SrPtGeO5 (P-1, #2) / ML-DFT (r2SCAN) / bulk modulus B 110 GPa
hexagonal TaS2(0001) on a rhombohedral CaPtF6(11-20) substrate / ML-r²SCAN+rVV10 (remark: this method failed a lab check) / work of separation W_sep 0.20 J/m²
Th2H2SeS2 (R-3m, #166) / ML-r²SCAN and r²SCAN+rVV10 / εs 13.8
amorphous C63H20Nb17 at 2.443 g/cm³ / ML-r²SCAN+rVV10 (remark: a learned potential made the glass) / modulus of elasticity in tension 271 GPa
Y2NiAg3Al4 (Cmcm, #63) / ML-DFT (r2SCAN) / heat of formation -0.41 eV atom⁻¹
Hf3Al4C6 (R-3m), neutral Hf vacancy, Hf-rich / ML-DFT (r2SCAN) / formation enthalpy 8.00 eV
Y3NiPd (C2/m, #12) / ML-DFT (r2SCAN) / predicted band gap Eg 0.00 eV
VCuSi(100) surface (Pnma, #62) / ML-DFT (r2SCAN) / H adsorption energy (r2SCAN) -0.50 eV
Cr (Im-3m), dilute Hf solute / ML-DFT (r2SCAN) / ΔH_sol (elemental solute reference) 1.44 eV
Lu3AgS6(1-10) surface (P-1, #2) / ML-r²SCAN+U / ionization energy 6.00 eV
Cu2SnSe2S (Cc, #9), point defect V(Cu) (q = 0), under copper-rich conditions / ML-DFT (r2SCAN) / formation enthalpy 0.36 eV
Zn2TiTe4 (P4322, #95), Te vacancy hopping, ion charge: -2, path: the easiest / ML-HSE06 on a learned potential's paths / diffusion energy barrier 1.02 eV